Properties predicted by machine learning

Crystal	Space group	Theory	Imaginary part of the dielectric constant due to interband transitions at 0.75 eV
CrCo4Ag	F-43m	ML-DFT-r2SCAN	63
Ge2Rh6Sn	P-62m	ML-DFT-r2SCAN	56
HfIn6Zn5	P2/m	ML-DFT-r2SCAN	89
Al8RhY2	P4/mmm	ML-DFT-r2SCAN	24.0
Mg16Rh8Zn3	Immm	ML-DFT-r2SCAN	51
HfMgPdRh	F-43m	ML-DFT-r2SCAN	40.4
Ba3In3Zn2	P1	ML-DFT-r2SCAN	34.0
BrPtTiY	C2/m	ML-DFT-r2SCAN	19.9
HgSeSn	P-62m	ML-DFT-r2SCAN	8.7
CaY2Ag3	P4/mmm	ML-DFT-r2SCAN	41.4
GeNd5S4	I4/m	ML-DFT-r2SCAN	4.99
C2TbTi	P6_3/mmc	ML-DFT-r2SCAN	11.1